HfSe₂ monolayer in contact with VTe₂ | ML-r2SCAN+rVV10 | unrelaxed work of separation W_sep: 0.27 J/m2